Machine-learning estimates for known or invented materials (not simulated directly):

When cubic Nb₆OSi [F4₁32] is calculated with ML-DFT-r2SCAN, the enthalpy of formation is -0.7 eV per atom. When an isolated Ir impurity in aluminum is calculated with ML-DFT-r2SCAN, the solution energy referenced to the solute's elemental chemical potential is -2.2 eV.